Task: estimate the ML-r2SCAN+rVV10 with HSE06 band edges result for the fluorite CaF₂(110)/rhombohedral TlErS₂(0001) interface (remark: 4f levels left out).
Answer: VBO (CaF₂ relative to TlErS₂) -5.02 eV

Q: What does ML-r2SCAN meta-GGA give for TaC on InGaAs2(001)?
A: The specific interfacial energy is 1.28 J/m^2.